Surrogate-model predictions (not simulated directly).

When Ga1 Lu1 O3 [P6$_3$cm, hexagonal] is calculated with ML-HSE (remark: without LO-TO splitting), the highest zone-center phonon frequency is 727 cm⁻¹.

We ran ML-r2SCAN+rVV10 on RbKP3 [Fmmm] and found that its mean electron effective mass is 0.63 electron masses.

We ran ML-r2SCAN+rVV10 on Pd3 Se4 V1 [P$\bar{4}$3m, cubic] and found that its plasma frequency is 2.36 eV.

We ran ML-r²SCAN on N3 Y1 Zr2 [P4/mmm, tetragonal] and found that its predicted band gap is 0.00 eV.

When amorphous Al$_{0.83}$Li$_{0.09}$Ti$_{0.08}$O$_{1.45}$ is calculated with ML-r²SCAN (remark: a learned potential made the glass), the static dielectric constant is 9.3.

We ran ML-r2SCAN+rVV10 on Cd1 Rb4 Sb2 (02$\bar{2}$1) [R$\bar{3}$m, rhombohedral] (from the bulk band edges) and found that its ionization potential is 2.65 eV.

We ran ML-r²SCAN on the amorphous SiO$_2$/HfO$_2$ interface modified by an oxide layer of 75 at.% Pm and 25 at.% Ga on a cation basis (remark: a learned potential made the glass; this method failed a lab check; the HfO2 is largely crystalline) and found that its threshold shift is -0.436 V.

When La1 Sb1 Zr2 (001) [I$\bar{4}$, tetragonal] is calculated with ML-r²SCAN, the work function is 3.07 eV.

When Ca4 Ge1 S5 (001) [C2/m, monoclinic] is calculated with ML-r²SCAN, the ionization potential is 5.40 eV.

We ran ML-r2SCAN+rVV10 on YSi (111) covered by Sb (0001) (remark: this method failed a lab check) and found that its work of separation is 0.92 J/m².

When Ge1 Ta9 [P4/mmm, tetragonal] is calculated with ML-GGA-PBEsol, the shear modulus is 62 GPa.

When O6 Sc1 V2 (11$\bar{3}$) [P2$_1$/c, monoclinic] is calculated with ML-r²SCAN, the work function is 5.58 eV.

We ran ML-HSE06 with spin–orbit coupling on In$_{0.0625}$Ga$_{0.9375}$As$_{0.125}$P$_{0.875}$/AlSb on Al$_{0.1875}$Ga$_{0.8125}$Sb(001) (remark: this method failed a lab check) and found that its hole barrier from the first layer into the second is 0.02 eV.

We ran ML-r2SCAN+rVV10 with HSE06 band edges on Fm-3m CsH(100) on Pn-3m Cu2O(110), fit 2 and found that its valence offset (film less substrate) is -0.89 eV.

We ran ML-HSE06 with spin–orbit coupling on InP$_{0.6875}$As$_{0.3125}$/In$_{0.25}$Ga$_{0.75}$As$_{0.5625}$Sb$_{0.4375}$ on In$_{0.375}$Ga$_{0.625}$As(110) (remark: this method failed a lab check) and found that its hole barrier from the first layer into the second is -0.67 eV.

When NbB (010) (Cmcm)/C (111) (Fd$\bar{3}$m) is calculated with ML-r2SCAN+rVV10 (remark: this method failed a lab check), the work of separation is 6.29 J/m².

We ran ML-r²SCAN on the (100) surface of Mo2Ga [Pnma] and found that its surface energy is 2.42 J/m².

We ran ML-r2SCAN+rVV10 with HSE06 band edges on a Cu (110) (Fm$\bar{3}$m) contact on InSbS$_3$ (001) (Pnma) (remark: this method failed a lab check) and found that its electron barrier is 0.35 eV.

We ran ML-r²SCAN on the (100) surface of BiCrAsO6 [C2] and found that its ionization potential is 5.26 eV.

We ran ML-r2SCAN with HSE06's shift on amorphous Al$_{0.69}$Lu$_{0.23}$Y$_{0.08}$O$_{1.5}$ (remark: a learned potential made the glass; this method failed a lab check) and found that its predicted Tauc gap is 5.65 eV.

We ran ML-r2SCAN and HSE06 on Bi1 F7 Li1 Pd1 S1 [P$\bar{1}$, triclinic] and found that its static dielectric constant is 9.3.

When As2 Cu2 La1 [P4/nmm, tetragonal] is calculated with ML-r²SCAN, the mean linear thermal expansion at 300 K is 16.5 ppm/K.

When MgWO$_4$ (11$\bar{1}$) (P2/c)/LaPt$_2$ (100) (Fd$\bar{3}$m) is calculated with ML-r2SCAN+rVV10 (remark: this method failed a lab check), the work of separation is 1.88 J/m².

When Sr3YFeN4 [P-6c2] is calculated with ML-r²SCAN, the formation energy is -0.96 eV per atom.